Machine-learning estimates, not calculations

With ML-HSE06, we obtain for Sc occupying one Ga site adjacent to substitutional Y on the Ga site in wurtzite GaN a pair binding energy for a Fermi level at mid-gap of 0 eV.
Calculations on the nearest-neighbour pair of Zn at a site normally held by Ga and one Sc atom in place of a host Ga atom in monoclinic Ga2O3 with ML-HSE06 yield a binding energy (positive if they attract) (between neutral defects) of 0.06 eV.
Calculations on the Al_Sc-Ca_Sc complex in bixbyite Sc2O3 with ML-predicted HSE06 yield an energy released by the reaction Al_Sc(0) + Ca_Sc(0) → Al_Sc–Ca_Sc(0) of 0.56 eV.
With surrogate HSE06, we obtain for Zn on Si's site next to interstitial Be in silicon a binding energy (positive if they attract) (Zn_Si(-1) + Be_i(+2) → Zn_Si–Be_i(+1)) of 1.68 eV.
With ML-predicted HSE06, we obtain for Be occupying one Si site and the Be-on-Si substitution side by side in orthorhombic Si2N2O a binding energy for Be_Si(0) + Be_Si(+1) → Be_Si–Be_Si(+1) of 1.65 eV.
Calculations on Be at an Al site paired with a H interstitial in α-Al2O3 with ML-predicted HSE06 yield an energy gain upon Be_Al(0) + H_i(+1) → Be_Al–H_i(+1) of 0.68 eV.
With ML-predicted HSE06, we obtain for a complex of Cd substituting for In and substitutional P on the O sublattice in crystalline InGaZnO4, with Ga and Zn ordered in rows a pair binding energy at total charge 0 of 0.68 eV.
Calculations on a nearest-neighbor pair of interstitial Ni and substitutional W on the Hf sublattice in polar orthorhombic HfO2 with ML-HSE06 yield a complex binding energy, W_Hf(-3) + Ni_i(-1) → W_Hf–Ni_i(-4) of 1.23 eV.
With surrogate DFT-HSE06, we obtain for vanadium (V, which isn't a vacancy) on Si's site next to Zn on Si's site in 4H-SiC (P63mc) a binding energy (positive if they attract) (vanadium_Si(0) + Zn_Si(-2) → vanadium_Si–Zn_Si(-2)) of 0.32 eV.
Calculations on the F_O-In_Zr pair in monoclinic ZrO2 with ML-HSE06 yield an energy released by the reaction F_O(+1) + In_Zr(0) → F_O–In_Zr(+1) of 0.23 eV.
With ML-HSE06, we obtain for silicon in place of one indium atom beside substitutional arsenic on the oxygen sublattice in bixbyite In2O3 (Ia-3) a binding energy with the Fermi level at the host's own trapped hole's level of 0.21 eV.
Calculations on Si on O's site next to Si on Ti's site in anatase (TiO2) with ML-estimated HSE06 yield a pair binding energy at total charge +2 of 1.43 eV.
Calculations on Sc substituting for Si as a nearest neighbour of the K_i defect in β-Si3N4 with estimated HSE06 yield a neutral complex dissociation energy of 5.84 eV.
Calculations on Zr substituting for Zn directly beside In at a site normally held by Zn in wurtzite ZnO with ML-estimated HSE06 yield a binding energy associated with In_Zn(+1) + Zr_Zn(+2) → In_Zn–Zr_Zn(+3) of -0.88 eV.
With ML-predicted HSE06, we obtain for Li on the Si sublattice immediately neighbouring C at a site normally held by Si in α-quartz SiO2 (P3221) a binding energy (positive if they attract) (Fermi level at mid-gap) of 1.11 eV.
With estimated HSE06, we obtain for the Ag-on-Ga substitution immediately neighbouring C at an interstitial site in zinc-blende GaAs a binding energy for E_F pinned at the valence band's top of 1 eV.
With estimated HSE06, we obtain for Sc in place of one B atom paired with Zr on the B site in h-BN (P63/mmc) an energy released by the reaction Sc_B(0) + Zr_B(0) → Sc_B–Zr_B(0) of 0.84 eV.
Calculations on the first-neighbour pair formed by the O monovacancy and one Ni atom in an interstitial position in hafnon, HfSiO4 with estimated HSE06 yield a binding energy (attraction positive) for v_O(+2) + Ni_i(0) → v_O–Ni_i(+2) of 1.78 eV.
Calculations on the K interstitial paired with one Be atom in place of a host Ge atom at nearest-neighbour distance in germanium with ML-predicted HSE06 yield a neutral complex dissociation energy of 1.41 eV.
With ML-HSE06, we obtain for substitutional silicon on the gallium sublattice next to an extra, interstitial copper atom in zinc-blende GaSb a complex binding energy with E_F at mid-gap of -0.21 eV.
Calculations on a defect pair of the vanadium interstitial and a Zn monovacancy in zinc-blende ZnS with ML-estimated HSE yield a binding energy (positive if they attract) (v_Zn(-2) + vanadium_i(+2) → v_Zn–vanadium_i(0)) of 2.9 eV.
Calculations on interstitial Co next to interstitial F in sphalerite ZnTe with ML-estimated HSE06 yield a neutral-state association energy of 2.43 eV.
With estimated HSE06, we obtain for a complex of the Ge-on-La substitution and the N-on-O substitution at nearest-neighbour separation in hexagonal La2O3 a defect-pair binding energy for Ge_La(-3) + N_O(-1) → Ge_La–N_O(-4) of 0 eV.
Calculations on the Li_Al-Ta_La pair in rhombohedral LaAlO3 with ML-predicted HSE06 yield a binding energy (positive if they attract) (Li_Al(-2) + Ta_La(+2) → Li_Al–Ta_La(0)) of 1.04 eV.